# Estimates from a network trained on simulations (not simulated directly)

We ran ML-DFT-HSE06 on the monoclinic C6H8ZnO4 (3 1 1) surface [No. 15] (from the bulk band edges) and found that its ionization potential is 7.66 eV.
When hexagonal Cd4Mg9Te16Zn3 [No. 189] is calculated with ML-DFT-r2SCAN, the mean κ_lat at 300 K with no phonon–isotope scattering (r2SCAN phonon BTE) is 3.5 W/m-K.
When orthorhombic Ag4Cd4In3S12Sb [No. 65] is calculated with ML-r2SCAN+rVV10, the elastic shear modulus is 23.5 GPa.
When the (010) surface of NaCdTaS4 [Cmcm] (from the bulk band edges) is calculated with ML-DFT-HSE06, the ionization potential is 7.06 eV.
We ran ML-r2SCAN with HSE06 band edges on a carbon dopant on a phosphorus site in monoclinic P2Sr [No. 14] (in the growth that favours it most) (remark: further charges may be stable) and found that its E_form (EF at midgap) is 2.28 eV.
When orthorhombic AlCs10O5 [No. 58] is calculated with ML-r2SCAN+rVV10, the estimated band-gap energy is 0.00 eV.
When tetragonal AuCs5I4 [No. 87] is calculated with ML-r2SCAN+rVV10, the average electron effective mass is 0.87 mₑ.
We ran ML-DFT-HSE06 on an antimony dopant on a germanium site in cubic Ca3GeO [No. 221] (remark: further charges may be stable) and found that its (+/0) donor level above the valence band is 0.47 eV.